Surrogate-model predictions for materials that may not exist

compound, symmetry, system, functional, remark, result
Mg2ZnTePtS3, "Cmc21, #36", O interstitial (O(i)), "an ML model of the study of a defect (r²SCAN+rVV10, against HSE06's band edges, with one trapped carrier's self-interaction removed)", further charges may be stable, "defect's formation energy in mid-gap, under the growth that favours it 2.1 eV"
BeSe2, "C2/c, #15", "vacancy-mediated Be self-diffusion, ion charge: 2, path: the easiest", ML-HSE06 on a learned potential's paths, -, migration barrier 1.2 eV
LiZnTiF7, "R3, #146", -, ML-DFT-r2SCAN, -, hole mass 10 m_e
Y2O2S(01-11), "P-3m1, #164", -, ML-r²SCAN+rVV10, -, ionization energy 5.4 eV
NaGa9Au3O16, C2/m, -, ML-DFT-r2SCAN, -, bulk modulus 166 GPa
Ti4Mn3Zn18Pd2Pt9, Pmmm, -, ML-DFT-r2SCAN, -, predicted band gap 0.0 eV
Nb(110) on BiOCl(001) (matlockite structure), -, -, ML-r²SCAN+rVV10 with HSE06 band edges, -, electron barrier -0.1 eV
Cs2Ag2SnTe2S2, "C2/c, #15", -, ML-DFT-HSE06, -, predicted band gap 1.9 eV
Mn5SiGeB, "P-43m, #215", "vacancy-mediated Mn self-diffusion, path: the easiest", ML-r²SCAN on a learned potential's paths, -, migration barrier 1.2 eV
junction between In0.9375Al0.0625As0.9375Sb0.0625 and In0.75Ga0.25As0.875P0.125 (substrate: InP(001)), -, -, ML-HSE06+SOC, this method failed a lab check, hole barrier from the first layer into the second 0.2 eV
Sb, "R-3m, #166", isolated Cu solute atom, ML-r²SCAN+rVV10, -, heat of solution from its element 1.1 eV
Ca5Si3 on top of c-BN (110), -, -, ML-r²SCAN with HSE06 band edges, this method failed a lab check, electron barrier 2.1 eV